Surrogate-model predictions

YOF (R-3m), Ru interstitial [+2], rhombohedral
functional: ML-HSE06
migration enthalpy: 2.64 eV